Values estimated by a neural network (not first-principles results).

Crystal & Method & Remark & Work of separation (WoS) [J/m^2] \\
\hline
F-43m ZnS (110) on top of P63cm YInO3 (11-20) & ML-r²SCAN+rVV10 & this method failed a lab check & 0.93 \\
Im-3m Li(110) on P42/mnm MgF2(101) & ML-r²SCAN+rVV10 & this method failed a lab check & 0.66 \\
Fm-3m ThSe (100) on top of P6/mmm HfB2 (10-11) & ML-r²SCAN+rVV10 & this method failed a lab check & 2.12 \\
Pca21 ZrO2(100) on F-43m CdS(110) & ML-r²SCAN+rVV10 & this method failed a lab check & 0.67 \\
P63mc InN (11-20) on top of Fm-3m BaS (100) & ML-r²SCAN+rVV10 & this method failed a lab check & 0.84 \\
P4/mmm TiAl(101) on C2/c BiVO4(110) & ML-r²SCAN+rVV10 & this method failed a lab check & 2.43 \\
Pnma Na2S5(011) on P4mm BaTiO3(100) & ML-r²SCAN+rVV10 & this method failed a lab check & 0.53 \\
Fm-3m PbTe (110) on top of Pm-3m SrTiO3 (110) & ML-r²SCAN+rVV10 & this method failed a lab check & 0.51 \\
P-62m Pd2Si(10-10) on Fm-3m ThO2(111) & ML-r²SCAN+rVV10 & this method failed a lab check & 1.20 \\
P42/mcm AgTaF6 (001) on top of Cmc21 Si2N2O (110) & ML-r²SCAN+rVV10 & this method failed a lab check & 1.51 \\
P63/mmc Hf2S(0001) on R-3m Bi2Te3(0001) & ML-r²SCAN+rVV10 & this method failed a lab check & 2.38 \\
P63/mmc Mg(10-10) on Pnma LaScO3(100) & ML-r²SCAN+rVV10 & this method failed a lab check & 1.12 \\
Pnma NiSi (111) on top of Cmme Pb2OClF (010) & ML-r²SCAN+rVV10 & this method failed a lab check & 0.67 \\
Im-3m Li (110) on top of P42/mnm MgH2 (100) & ML-r²SCAN+rVV10 & this method failed a lab check & 0.90 \\
F-43m ScPtSb (110) on top of P43212 Y2Ge2O7 (001) & ML-r²SCAN+rVV10 & this method failed a lab check & 1.29 \\
P4/mmm TiAl (101) on top of R-3m B (01-12) & ML-r²SCAN+rVV10 & this method failed a lab check & 4.00 \\